# Neural-network predictions for known or invented materials (not first-principles results)

When triclinic NiPO3 (P-1) (300 K) is calculated with ML-r²SCAN+U, the median mean free path of heat carriers is 35.6 nm. We ran ML-r²SCAN+U on rhombohedral MgFe2Nb2P6O24 (R-3) (300 K) and found that its median mean free path of heat carriers is 18.8 nm. When TiNbO4F (C2/m) (at 300 K) is calculated with ML-r²SCAN, the median mean free path of heat carriers is 9.3 nm. We ran ML-r²SCAN+rVV10 on triclinic SrP2F12 (P-1) (300 K) and found that its median mean free path of heat carriers is 3.9 nm. When orthorhombic ZrCuMnO4 (Imma) (300 K) is calculated with ML-r²SCAN, the median mean free path of heat carriers is 23.6 nm. When orthorhombic CoNiF4 (Cmmm) (300 K) is calculated with ML-r²SCAN+U, the median mean free path of heat carriers is 19.0 nm. We ran ML-r²SCAN on Ca4LaBiTa2O12 (R3) (at 300 K) and found that its median mean free path of heat carriers is 22.6 nm. When cubic B (Fm-3m) (300 K) is calculated with ML-r²SCAN, the median mean free path of heat carriers is 177 nm.